Estimates from a network trained on simulations for materials that may not exist

Calculations on BaMgPdGa2 in I-4m2 with ML-DFT (r2SCAN) yield a R at λ = 650 nm of 61 %.
Calculations on Mg2Ni2Zn in P4/mbm with ML-DFT (r2SCAN) yield a R at λ = 650 nm of 58 %.